Estimated by a model fitted to DFT

Calculations on the O$_{i}$–P$_{O}$ center in corundum (Al$_{2}$O$_{3}$) with ML-estimated HSE (remark: shallow levels aren't counted) yield a (0/-) thermodynamic transition level above the valence band edge of 3.82 eV.

Calculations on the N$_{O}$–Lu$_{Ti}$ center in anatase (TiO$_{2}$) with ML-HSE (remark: shallow levels aren't counted) yield a (4+/+) thermodynamic transition level above the valence band edge of 2.25 eV.

With ML-HSE, we obtain for the Pt$_{Si}$–Pd$_{Si}$ center in Si (remark: shallow levels aren't counted) a (+/0) thermodynamic transition level above the valence band edge of 0.27 eV.

With ML-r²SCAN, we obtain for interstitial S diffusion in GeO$_{2}$ (P4$_{2}$/mnm) (rutile, neutral charge state) a migration barrier of 0.83 eV.

With ML-HSE, we obtain for the Ti$_{Cu}$–Mn$_{Cu}$ center in cuprite Cu$_{2}$O a binding energy E$_{b}$ for Mn$_{Cu}^{•}$ + Ti$_{Cu}^{•}$ -> (Mn$_{Cu}$–Ti$_{Cu}$)$^{••}$ (positive if bound) of -0.29 eV.

With ML-predicted HSE, we obtain for the Ni$_{i}$–Sb$_{Si}$ center in zincblende SiGe (F-43m) (alloy in an ordered configuration) a binding energy E$_{b}$ for Sb$_{Si}^{•}$ + Ni$_{i}^{×}$ -> (Sb$_{Si}$–Ni$_{i}$)$^{•}$ (positive if bound) of 0 eV.

Calculations on the Sb–vacancy pair moving on the Sc sublattice in Sc$_{2}$O$_{3}$ (Ia-3) (bixbyite, 1- charge state) with ML-predicted HSE yield a migration barrier of 2.9 eV.

With ML-HSE, we obtain for the F$_{i}$–Vac$_{Mg}$ center in MgO (remark: shallow levels aren't counted) a (+/0) thermodynamic transition level above the valence band edge of 0.56 eV.